Crystal & Functional & Remark & Elastic modulus [GPa] \\
\hline
glassy Nb$_{0.57}$Si$_{0.15}$O$_{0.09}$H$_{0.19}$ (mass density 2.348 g cm⁻³) & ML-r2SCAN+rVV10 & a learned potential made the glass & 173 \\
glassy Zr$_{0.44}$Ti$_{0.29}$Ba$_{0.27}$O$_{1.73}$ & ML-r2SCAN+rVV10 & a learned potential made the glass & 86 \\
glassy W$_{0.44}$Te$_{0.28}$Se$_{0.28}$ & ML-r2SCAN+rVV10 & a learned potential made the glass & 50.4 \\
melt-quenched amorphous Ba$_{0.49}$Ta$_{0.24}$As$_{0.27}$ & ML-r2SCAN+rVV10 & a learned potential made the glass & 26.8 \\
glassy In$_{0.18}$Sn$_{0.08}$As$_{0.2}$Se$_{0.54}$ & ML-r2SCAN+rVV10 & a learned potential made the glass & 26.0 \\
glassy Si$_{0.67}$Ca$_{0.2}$P$_{0.13}$O$_{1.865}$ & ML-r2SCAN+rVV10 & a learned potential made the glass & 61 \\
glassy hafnium tantalum oxynitride (Ta/(Hf+Ta) = 0.07, N/(N+O) = 0.5) & ML-r2SCAN+rVV10 & a learned potential made the glass & 167 \\
glassy Hf$_{0.62}$Lu$_{0.38}$O$_{1.81}$ & ML-r2SCAN+rVV10 & a learned potential made the glass & 138 \\